Surrogate-model predictions

| Crystal | System | Theory | Remark | Result |
|---|---|---|---|---|
| monoclinic hafnium oxide | tantalum substituting for hafnium neighboring niobium substituting for hafnium (Ta_Hf–Nb_Hf) | surrogate HSE06 hybrid DFT | shallow levels aren't counted | transition level above valence band (+1/0) 4.25 eV |
| θ-alumina | hafnium substituting for aluminum neighboring calcium substituting for aluminum (Hf_Al–Ca_Al) | estimated HSE06 hybrid DFT | shallow levels aren't counted | transition level above valence band (-1/-2) 6.15 eV |
| 4H-silicon carbide | phosphorus substituting for silicon neighboring lithium substituting for silicon (P_Si–Li_Si) | ML-estimated HSE06 hybrid DFT | shallow levels aren't counted | transition level above valence band (0/-1) 0.99 eV |